HgI₂(001)/trigonal GeO₂(10-11) interface | ML-r2SCAN+rVV10 (remark: this method failed a lab check) | interfacial work of separation 0.4 J/m2
cubic CdSe(110)/Cu₃Sn(100) interface | ML-r2SCAN+rVV10 (remark: this method failed a lab check) | interfacial work of separation 1.0 J/m2
Ca₂Nb₂O₇(110)/HfSe₂(0001) interface | ML-r2SCAN+rVV10 (remark: this method failed a lab check) | interfacial work of separation 0.3 J/m2
RbBr(100)/Fe₂B(001) interface | ML-r2SCAN+rVV10 (remark: this method failed a lab check) | interfacial work of separation 0.5 J/m2